Surrogate-model predictions

crystal & theory & remark & work of separation [J/m²] \\
\hline
Fd-3m ZrW2(100) on Cmcm InPO4(011) & ML-estimated r²SCAN+rVV10 & this method failed a lab check: work of separation & 2.86 \\
P6/mmm TaB2(10-11) on Cmcm TlI(010) & ML-estimated r²SCAN+rVV10 & this method failed a lab check: work of separation & 0.53 \\
tetragonal MnPt(101) grown on trigonal HfS2(0001) & ML-estimated r²SCAN+rVV10 & this method failed a lab check: work of separation & 0.83 \\
I4/mmm TiGa3(112) on P42/nmc ZrO2(001) & ML-estimated r²SCAN+rVV10 & this method failed a lab check: work of separation & 1.47 \\
tetragonal FePt(100) grown on orthorhombic Sb2S3(100) & ML-estimated r²SCAN+rVV10 & this method failed a lab check: work of separation & 2.2 \\
Pt(111) on top of LaGaO3(010) (orthorhombic perovskite structure) & ML-estimated r²SCAN+rVV10 & this method failed a lab check: a work of adhesion's change between two substrates & 2.03 \\
hexagonal Os(0001) grown on tetragonal MoSi2(001) & ML-estimated r²SCAN+rVV10 & - & 4.38 \\
cubic TaIr3(111) grown on SnSe(100) (Pnma) & ML-estimated r²SCAN+rVV10 & this method failed a lab check: work of separation & 1.77 \\
Ca(111) on top of HfN(110) (rock salt structure) & ML-estimated r²SCAN+rVV10 & this method has passed no lab check, and failed one on pairs that react & 2.66 \\
Ir(001) on LaAlO3(10−10) (rhombohedral perovskite structure) & ML-estimated r²SCAN+rVV10 & this method failed a lab check: a work of adhesion's change between two substrates & 1.42 \\
cubic Ni(100) grown on cubic Th(111) & ML-estimated r²SCAN+rVV10 & - & 4.19 \\
rhombohedral RbHoSe2(10-14) grown on cubic RbCaF3(110) & ML-estimated r²SCAN+rVV10 & - & 0.63 \\
hexagonal MoSe2(0001) grown on rhombohedral MoS2(0001) & ML-estimated r²SCAN+rVV10 & - & 0.39 \\
hexagonal MoTe2(0001) grown on trigonal SrSb2O6(11-20) & ML-estimated r²SCAN+rVV10 & - & 0.37 \\
cubic Cs(110) grown on tetragonal Hf3Te2(001) & ML-estimated r²SCAN+rVV10 & - & 0.56 \\
cubic PtIn2(110) grown on cubic YIr2(110) & ML-estimated r²SCAN+rVV10 & - & 2.95 \\